Surrogate-model predictions for materials that may not exist (not first-principles results):

Compound, Symmetry, System, Method, Remark, Result
HfGa2 deposited on O-terminated diamond(111), -, -, ML-r²SCAN with HSE06 band edges, this method failed a lab check, electron barrier height 3.63 eV
glassy Ge5Te95 (at.%), -, -, ML-r²SCAN+rVV10, a learned potential made the glass, Young's modulus 19.0 GPa
SrMgGe, P4/nmm, at 300 K, ML-DFT (r2SCAN), -, isotope-pure lattice thermal conductivity (LTC) 4.5 W/(m K)
glassy Ge15Te11Se74 (at.%), -, -, ML-r²SCAN+rVV10, a learned potential made the glass, mass density ρm 4.40 g/cm³
RbLiO2, #14, lithium-site dysprosium, ML-hybrid DFT (HSE06), further charges may be stable; 4f levels left out, (+1/0) thermodynamic transition level above the valence band edge 3.09 eV
glassy Si0.5Sc0.5O1.34N0.27, -, -, ML-DFT (r2SCAN), a learned potential made the glass, ΔE_form -2.94 eV/atom
BaBiCoNbO6, #1, -, ML-r²SCAN+U, -, conduction-band effective mass 1.45 m₀
TbAlH6, #166, -, ML-DFT (r2SCAN), -, heat of formation -0.39 eV/atom
tetragonal Gd2BiO2(101)/orthorhombic Ag3AsS4(010) interface, -, -, ML-r²SCAN+rVV10, this method failed a lab check, work of separation W_sep 1.19 J/m^2
amorphous Si80Ta20 oxynitride with 40% N, -, -, ML-DFT (r2SCAN), a learned potential made the glass, ΔE_form -2.06 eV/atom
Sr3In2P4, #15, interstitial phosphorus, ML-r²SCAN+rVV10 with HSE06 band edges, further charges may be stable, (+1/0) thermodynamic transition level above the valence band edge 0.52 eV
Ni with O in solid solution (500 K), -, -, ML-DFT (r2SCAN), -, free energy of solute segregation to grain boundaries -1.32 eV
Ce2Ga2FeBi25O46 (111) surface, #195, -, ML-r²SCAN+U, -, ionization potential 5.41 eV
Mg2P2O7, C2/m, Sc on Mg's site, ML-hybrid DFT (HSE06), further charges may be stable, (+1/0) thermodynamic transition level above the valence band edge 6.02 eV
Sr2InRuO6, Fm-3m, Dy on Ru's site, ML-r²SCAN with HSE06 band edges, further charges may be stable; 4f levels left out, (+1/0) thermodynamic transition level above the valence band edge 0.58 eV
Sr4S3, #123, -, ML-DFT (r2SCAN), -, modulus of elasticity in shear 27.1 GPa
K6Si2O7, #147, "neutral oxygen vacancy, oxygen chemical potential at its upper limit", ML-r²SCAN+rVV10, -, energy of formation 5.96 eV
AsTeSe2, #1, -, ML-DFT (r2SCAN), -, ε_elec from r2SCAN 7.46
Zn2TeS, #26, -, ML-DFT (r2SCAN), -, B0 61 GPa
ScNiRhAu, Pmmm, (012) surface, an ML model of the study of adsorption in HSE06 (starting from r²SCAN's structures), -, H adsorption energy (HSE06) -0.97 eV
Hf3ZrSi4, Amm2, -, ML-DFT (r2SCAN), -, B0 156 GPa
Rh2Si deposited on Cd2SeTe(001), -, -, ML-DFT (r2SCAN), -, interface energy E_int 1.16 J/m^2
Sc5GeS5, C2/m, -, ML-r²SCAN+rVV10, -, heat of formation -2.00 eV/atom
Au2Pb deposited on AlGaSb2(001), -, -, ML-DFT (r2SCAN), -, interface energy E_int 0.23 J/m^2